{"formula": "monoclinic Fe(NpO₃)(SeO₄)", "sg": "P2₁/c", "xc": "ML-r²SCAN+rVV10", "cohesive energy [eV/atom]": 5.15}
{"formula": "K4Si3Au6O17", "sg": "Cc", "xc": "ML-r2SCAN meta-GGA", "cohesive energy [eV/atom]": 4.36}
{"formula": "Ta3Al3SN3O2", "sg": "P63/mmc", "xc": "ML-r²SCAN+rVV10", "cohesive energy [eV/atom]": 6.70}
{"formula": "tetragonal Mn₄AuZn₃", "sg": "P4/mmm", "xc": "ML-r2SCAN meta-GGA", "cohesive energy [eV/atom]": 2.75}
{"formula": "triclinic AuLu₁₁O₄₈", "sg": "P1", "xc": "ML-r²SCAN+rVV10", "cohesive energy [eV/atom]": 4.85}
{"formula": "cubic Mg₂CaSbO₆", "sg": "Fm3̄m", "xc": "ML-r2SCAN meta-GGA", "cohesive energy [eV/atom]": 4.75}
{"formula": "V(SeO3)Cl", "sg": "P2221", "xc": "ML-r²SCAN+rVV10", "cohesive energy [eV/atom]": 4.56}
{"formula": "monoclinic Mg₂Sc₄Zn₃Sn", "sg": "P2₁/m", "xc": "ML-r2SCAN meta-GGA", "cohesive energy [eV/atom]": 3.05}
{"formula": "orthorhombic NbNiAl", "sg": "Ibam", "xc": "ML-r2SCAN meta-GGA", "cohesive energy [eV/atom]": 5.33}
{"formula": "Ba2SnGe3Ir4", "sg": "P3", "xc": "ML-r2SCAN meta-GGA", "cohesive energy [eV/atom]": 5.33}
{"formula": "orthorhombic Y₃Ta₂Mn₂Ge₇B₁₂", "sg": "Cmmm", "xc": "ML-r2SCAN meta-GGA", "cohesive energy [eV/atom]": 5.70}
{"formula": "Ca2Pd2Au", "sg": "C2/m", "xc": "ML-r2SCAN meta-GGA", "cohesive energy [eV/atom]": 3.88}
{"formula": "tetragonal Cu₃Ni₂₆As₅S₄", "sg": "P4₂/mnm", "xc": "ML-r²SCAN+rVV10", "cohesive energy [eV/atom]": 4.59}
{"formula": "NbNiMnGa", "sg": "I-4m2", "xc": "ML-r2SCAN meta-GGA", "cohesive energy [eV/atom]": 4.55}
{"formula": "cubic Ca₂Ce₂Si₃", "sg": "I2₁3", "xc": "ML-r2SCAN meta-GGA", "cohesive energy [eV/atom]": 4.36}
{"formula": "hexagonal TlBO₃", "sg": "P6₃/mmc", "xc": "ML-r²SCAN+rVV10", "cohesive energy [eV/atom]": 5.14}